According to ML-r2SCAN+rVV10, the (010) surface of SrCdMgSbAs (Cmc21) (from the bulk band edges) has an ionization energy of 3.37 eV.
At the ML-r²SCAN level, the (100) surface plane of Al6ZnAg2O11 (C2/c) (from the bulk band edges) shows an ionization energy of 5.19 eV.
At the ML-r²SCAN level, the (10-2) surface of CdHfSe3 (P21) (from the bulk band edges) shows an ionization energy of 5.81 eV.
At the ML-r²SCAN level, the (001) surface plane of CeLaO2I2 (P4mm) (from the bulk band edges) shows an ionization energy of 4.81 eV.
At the ML-HSE level, the (001) surface plane of TiSr2O4 (I4/mmm) (from the bulk band edges) shows an ionization energy of 4.72 eV.
According to ML-HSE, the (0001) surface of CaHfO3 (R-3) (from the bulk band edges) has an ionization energy of 4.97 eV.
At the ML-r2SCAN+rVV10 level, the (221) surface of NaAuS (C2/m) (from the bulk band edges) shows an ionization energy of 4.94 eV.
According to ML-r²SCAN, the (001) surface of Ca2SiO4 (P21/c) (from the bulk band edges) has an ionization energy of 5.19 eV.
According to ML-HSE, the (011) surface plane of CoRb2S2 (Immm) (from the bulk band edges) has an ionization energy of 3.79 eV.
At the ML-r2SCAN+rVV10 level, the (20-1) surface plane of Al(NO3)3·6H2O (C2/c) (from the bulk band edges) shows an ionization energy of 7.55 eV.
According to ML-HSE, the (010) surface of NiTiMoO6 (C2/c) (from the bulk band edges) has an ionization energy of 8.01 eV.
According to ML-r²SCAN, the (201) surface plane of VTaCa2O6 (P-1) (from the bulk band edges) has an ionization energy of 4.22 eV.
At the ML-r²SCAN level, the (201) surface plane of TlHSO4 (P21/m) (from the bulk band edges) shows an ionization energy of 7.16 eV.
At the ML-HSE level, the (010) surface plane of GaLaSrS4 (P21/m) (from the bulk band edges) shows an ionization energy of 6.38 eV.
At the ML-HSE level, the (011) surface plane of C32H32Br2N4Pd (P-1) (from the bulk band edges) shows an ionization energy of 5.96 eV.
According to ML-HSE, the (11-20) surface plane of Sn4Ca2RaBaO12 (P63/m) (from the bulk band edges) has an ionization energy of 7.08 eV.
According to ML-r2SCAN+rVV10, the (211) surface plane of TiLi2K2S4 (P42/mcm) (from the bulk band edges) has an ionization energy of 5.14 eV.
At the ML-r²SCAN level, the (121) surface plane of Mn2GeCl4 (Pnma) (from the bulk band edges) shows an ionization energy of 6.14 eV.
At the ML-r2SCAN+U level, the (110) surface of AlPWO6 (P42nm) (from the bulk band edges) shows an ionization energy of 6.54 eV.
According to ML-HSE, the (100) surface plane of CdCa2Sb2 (Cmc21) (from the bulk band edges) has an ionization energy of 4.08 eV.
According to ML-HSE, the (10-10) surface plane of BeS (P63mc) (from the bulk band edges) has an ionization energy of 7.03 eV.
According to ML-r²SCAN, the (010) surface plane of Bi4Sb2O11 (P-1) (from the bulk band edges) has an ionization energy of 5.76 eV.
At the ML-r²SCAN level, the (100) surface plane of IrSnO5As (C2/c) (from the bulk band edges) shows an ionization energy of 5.04 eV.
According to ML-r²SCAN, the (10-11) surface plane of MgRbH3 (R-3m) (from the bulk band edges) has an ionization energy of 3.93 eV.